Ag2ScSiTe2Se2 [C2, monoclinic] by ML-r2SCAN+rVV10 => shear modulus G 11.9 GPa
Y3BSb [Pm-3m], (110) surface by ML-r2SCAN => work function Φ 2.62 eV
I-42d CuBSe2(101) on P-43m Cu3TaSe4(100) by ML-r2SCAN+rVV10 with HSE06 band edges => band offset VBM(CuBSe2) − VBM(Cu3TaSe4) 0.78 eV
CdScO2Cl [P21/m, monoclinic] by ML-r2SCAN+rVV10 (remark: without LO-TO splitting) => highest phonon wavenumber at q = 0 (without LO–TO splitting) 638 1/cm